# ML estimates for materials that may not exist (not first-principles results)

compound, symmetry, theory, orientation-averaged linear expansion coefficient α(300 K) [ppm/°C]
Be2CuGaSe4, I-42m, ML-r²SCAN, 9